Machine-learning estimates, not calculations

surrogate r2SCAN predicts that the +1 state of vacancy-assisted F on Si sites (with V_Si) in SiC (3C) has a long-range migration barrier of 6.76 eV.

ML-HSE06 predicts that the 1NN complex of the Ti-on-Zn substitution with Sn substituting for Zn in wurtzite ZnO has a binding energy when E_F lies at the conduction band's bottom of 0.16 eV.

ML-estimated HSE06 gives a single S atom replacing Ge adjacent to O at an interstitial site in diamond-cubic Ge (space group Fd-3m) (remark: shallow levels aren't counted) a E_C − ε(+1/0) of 0.45 eV.

ML-estimated HSE06 predicts that Nb on Ga's site next to O on As's site in zinc-blende GaAs (space group F-43m) has an association energy for Nb_Ga(0) + O_As(+1) → Nb_Ga–O_As(+1) of 0.89 eV.

surrogate HSE06 gives Na substituting for Hf immediately neighbouring a single Sr atom replacing Hf in monoclinic HfO2 (space group P21/c) (remark: shallow levels aren't counted) a transition level for 0/-1 relative to the VBM of 0.88 eV.

ML-predicted HSE06 predicts that N replacing an As atom beside an In_Al substitution in zinc-blende AlAs has a binding energy (positive if they attract) (In_Al(0) + N_As(0) → In_Al–N_As(0)) of 0.3 eV.

estimated HSE06 gives the C_i-F_i pair in α-quartz SiO2 a binding energy evaluated at the conduction band's bottom of -0.64 eV.

ML-HSE06 gives N on O's site next to interstitial F in α-Al2O3 a binding energy (positive if they attract) (N_O(0) + F_i(0) → N_O–F_i(0)) of 1.53 eV.